formula, theory, remark, work of adhesion (limited to the metal's work of cohesion) [J m-2]
Pt3Sn(111) on La-ended La2SiO5(010) (X1 oxyorthosilicate structure), ML-r2SCAN+rVV10, this method failed a lab check, 1.0
Sb(0001) on RuB2(210) (ruthenium diboride structure), ML-r2SCAN+rVV10, this method failed a lab check, 0.6
film of Sr (111) on Ti-terminated Ti₂AlC (0001), ML-r2SCAN+rVV10, this method failed a lab check, 0.9
film of Pb (111) on Bi₂O₃ (010), ML-r2SCAN+rVV10, this method failed a lab check, 0.40
film of Ti (0001) on Ta₂C (011̄1), ML-r2SCAN+rVV10, this method failed a lab check, 4.7
film of CoAl (110) on WO₃ (1̄01), ML-r2SCAN+rVV10, this method failed a lab check, 1.0
film of Ag (001) on NiSi (111), ML-r2SCAN+rVV10, this method failed a lab check, 2.2
W(110) on Mo-ended SrMoO3(001) (cubic perovskite structure), ML-r2SCAN+rVV10, this method failed a lab check, 3.5
Os(0001) on Ta-ended TaB2(0001) (aluminium diboride structure), ML-r2SCAN+rVV10, this method failed a lab check, 6
film of Au (001) on LaPO₄ (010), ML-r2SCAN+rVV10, this method failed a lab check, 0.5
film of Zr (0001) on LiTaO₃ (101̄0), ML-r2SCAN+rVV10, this method failed a lab check, 2.4
film of Bi (0001) on Ti₅Si₃ (101̄0), ML-r2SCAN+rVV10, this method failed a lab check, 0.6
Pd(111) on MoB(110) (α-MoB structure), ML-r2SCAN+rVV10, this method failed a lab check, 3.8
film of Tl (0001) on Ta₂O₅ (110), ML-r2SCAN+rVV10, this method failed a lab check, 0.6
film of Pb (111) on ZnWO₄ (010), ML-r2SCAN+rVV10, this method failed a lab check, 0.41
Ru(0001) on KCl(001) (rock salt structure), ML-r2SCAN+rVV10, this method failed a lab check, 0.48